Neural-network predictions for possibly hypothetical materials (not first-principles results)

non-crystalline Si₂₄.₅W₅.₇Ti₁.₃O₆₈.₆ by ML-r2SCAN (remark: a learned potential made the glass) => formation energy -2.8 eV/atom
amorphous As10Se49Te41 by ML-r2SCAN+rVV10 (remark: a learned potential made the glass) => formation energy 0.1 eV/atom
trigonal Fr₂TcF₆ (101̄0) surface (P3̄m1, No. 164) by ML-r2SCAN => surface energy 0.2 J/m2
Sc4LaSnN2 (P-6m2) by ML-r2SCAN => predicted band gap 0.0 eV
Rh (001) coating on tetragonal zirconia-type ZrO₂ (001) by ML-r2SCAN+rVV10 with HSE06 band edges => electron barrier 1.8 eV
Ca9La3As6PN2 (Cc) by ML-r2SCAN => mean electron effective mass 0.9 m_e
tetragonal Y₂MgCo₅B₂ (P4/mbm, No. 127) by ML-r2SCAN+rVV10 => predicted band gap 0.0 eV
Co2Pd6Cu2H5 (P212121) by ML-PBEsol => formation energy 0.0 eV/atom
rhombohedral Al₄Zn₂Ga₂FeCo₁₅ (R3m, No. 160) by ML-r2SCAN => formation energy -0.2 eV/atom
Pm-3m Ni3Ge(100) on I41/amd In2S3(001) by ML-r2SCAN+rVV10 (remark: this method failed a lab check) => work of separation 2.3 J/m²
Be6Al2O9 (P-31m) by ML-HSE06+D3 => predicted band gap 8.7 eV
cubic Ni₆Zn₂C (Fm3̄m, No. 225) by ML-r2SCAN => formation energy -0.1 eV/atom
MnRh2Te2Se2 (R3m) by ML-PBEsol => bulk modulus 69 GPa
triclinic Ti₆CuGa₅ (P1, No. 1) by ML-r2SCAN => bulk modulus 124 GPa
orthorhombic La₃IrPd₂ (Cmmm, No. 65) by ML-r2SCAN => formation energy -0.8 eV/atom
AlGaAs (Al fraction 0.375)/AlGaAs (Al fraction 0.8125) heterojunction (substrate: GaAs(001)) by ML-HSE06+SOC (remark: this method failed a lab check) => hole barrier from the first layer into the second 0.3 eV
non-crystalline SiSbTeSe (atomic ratio Si:Sb:Te:Se = 27:16:23:34) by ML-r2SCAN+rVV10 (remark: a learned potential made the glass) => density 4.2 g/cm³
Cs2TlErBr6 (P21/c) by ML-r2SCAN+rVV10 => hole mass 1.1 m_e
hexagonal K₃As (0001) with a face-centered cubic Pt (100) overlayer by ML-r2SCAN+rVV10 with HSE06 band edges (remark: this method failed a lab check) => electron barrier -0.2 eV
hexagonal GaTiB₄ (0001) surface (P6/mmm, No. 191) by ML-PBEsol => work function 4.6 eV
orthorhombic TiW₇O₁₆ (Immm, No. 71), W–Ti antisite pair, charge: 0 by ML-r2SCAN => energy to exchange two nearby atoms -0.1 eV
tetragonal SrCu₂S₂ (I4/mmm, No. 139) by ML-r2SCAN => predicted band gap 1.1 eV
Tb5In2As (I4/mcm) by ML-r2SCAN => plasma frequency 2.0 eV
ZrO₂–Mo₃Lu interface by ML-r2SCAN (remark: a learned potential made the glass) => unrelaxed work of separation 3.7 J/m²